Estimated by a model fitted to DFT

The W_Zr substitutional defect adjacent to Ge substituting for Zr in monoclinic ZrO2 was studied in ML-estimated HSE06, where its pair binding energy at total charge -1 equals 0.57 eV.
Within estimated HSE06, Be in place of one In atom next to substitutional N on the O sublattice in bixbyite In2O3 is found to have a pair binding energy (Be_In(-1) + N_O(+2) → Be_In–N_O(+1)) of 2.08 eV.
Li on Ga's site next to interstitial Cr in InGaZnO4 (P2/m) (an ordered alloy) was studied in ML-HSE06, where its Fermi-level-dependent binding energy at mid-gap equals 3.34 eV.
Within surrogate HSE06, B on Si's site next to a vacancy of Si in quartz (SiO2) (P3221) is found to have a binding energy (positive if they attract) (B_Si(+1) + v_Si(0) → B_Si–v_Si(+1)) of 2.02 eV.
Within estimated HSE06, the Ca_Zr substitutional defect immediately neighbouring Sr at a site normally held by Si in zircon (ZrSiO4) is found to have a binding energy (positive if they attract) (Ca_Zr(0) + Sr_Si(0) → Ca_Zr–Sr_Si(0)) of 1.93 eV.
Within ML-predicted HSE06, interstitial Mn next to interstitial Mn in silicon is found to have a binding energy for all-neutral constituents of 1.13 eV.
Within ML-HSE06, W at a Ga site paired with a Co atom at an interstitial site in wurtzite GaN (P63mc) is found to have a complex binding energy, W_Ga(+3) + Co_i(+2) → W_Ga–Co_i(+5) of -2.41 eV.
The N_O-Sc_Hf complex in polar orthorhombic HfO2 was studied in ML-estimated HSE06, where its binding energy evaluated at mid-gap equals -0.37 eV.
Fe substituting for Al paired with an Y atom occupying an Al site in alpha-Al2O3 (R-3c) was studied in surrogate HSE06, where its binding energy of the complex formed via Fe_Al(+2) + Y_Al(0) → Fe_Al–Y_Al(+2) equals 0.27 eV.
Within ML-estimated HSE06, the Al_Zr substitutional defect directly beside one N atom in an interstitial position in HfZrO4 (Pc) (an ordered alloy) is found to have a binding energy, neutral complex from neutral partners of 2.49 eV.
A Be atom at an interstitial site beside an Ag_C substitution in diamond was studied in ML-predicted HSE06, where its charge-conserving binding energy for Ag_C(-2) + Be_i(+1) → Ag_C–Be_i(-1) equals 4.34 eV.
Within ML-HSE06, the O_N-Re_Al pair in wurtzite AlN (P63mc) is found to have a charge-conserving binding energy for O_N(+1) + Re_Al(+1) → O_N–Re_Al(+2) of -0.59 eV.
Within ML-predicted HSE06, Si on the Cu site next to a missing Cu atom in Cu2O (Pn-3m) is found to have a binding energy (positive if they attract) (Fermi level at the valence band's top) of 0.56 eV.
Within ML-estimated HSE06, Ga on N's site next to Y on B's site in h-BN (P63/mmc) is found to have a binding energy of the pair in charge state -1 of 1.52 eV.
A complex of a Zn_Si substitution and a H_i interstitial in Si2N2O (Cmc21) was studied in estimated HSE06, where its pair binding energy (Zn_Si(-2) + H_i(-1) → Zn_Si–H_i(-3)) equals -0.99 eV.
Within surrogate HSE06, Mg at a site normally held by Mo and a single Ta atom replacing Mo side by side in 2H-MoS2 (P63/mmc) is found to have a reaction energy gain for Mg_Mo(0) + Ta_Mo(-1) → Mg_Mo–Ta_Mo(-1) of 0.25 eV.